Task: estimate the ML-r2SCAN result for AgPd6Ga2 (space group Amm2).
Answer: mean ε2 over 800–2500 nm (interband only, no Drude term) 36.5